Al2MoN5Y (P21, No. 4) by ML-r²SCAN => average electron effective mass 1.8 m_e